# Learned estimates of DFT results for real and hypothetical materials (not simulated directly)

ML-r2SCAN+rVV10 run on NiAl (110) bonded to MoN (0001) (δ-MoN structure) (remark: this method failed a lab check) finished: work of separation = 3.0 J/m²
ML-DFT-HSE06 run on Bi3OsO7 in Cmcm finished: electronic permittivity = 8
ML-DFT-r2SCAN run on Ba10Hf2In7Rh2 in P2/m finished: plasma frequency = 1.8 eV
ML-DFT-r2SCAN run on orthorhombic ULi2TeO7 in Ama2, (010) face, from the bulk band edges finished: ionization potential = 7.0 eV
ML-DFT-r2SCAN run on PdGa deposited on Ga2AsSb (001) finished: interface energy = 0.8 J/m²
ML-r2SCAN with HSE06 band edges run on triclinic C14H13NO6 in P-1, carbon self-interstitial, at the allowed chemical potentials that minimize its formation energy (remark: further charges may be stable) finished: formation energy with Fermi level in mid gap = 2.7 eV
ML-DFT-r2SCAN run on ZrB2 deposited on AlP (001) finished: interface energy = 1.6 J/m²
ML-r2SCAN+rVV10 run on P63/mmc K3P(10-10) on Cmm2 V2MoO8(100) (remark: this method failed a lab check) finished: work of separation = 1.5 J/m²
ML-HSE06, on the structure from r2SCAN run on LiGdO2 in Pnma finished: electronic permittivity in HSE06 = 3.5
ML-DFT-r2SCAN run on La3W on amorphous ZrO2 (remark: a learned potential made the glass) finished: unrelaxed work of separation = 3.6 J/m²
ML-r2SCAN+rVV10 run on Cu (111) bonded to ZnAl2O4 (001) (spinel structure) (remark: this method failed a lab check) finished: work of separation = 0.9 J/m²
ML-r2SCAN+rVV10 run on amorphous Si70Bi30 oxide (remark: a learned potential made the glass) finished: formation energy = -2.5 eV/atom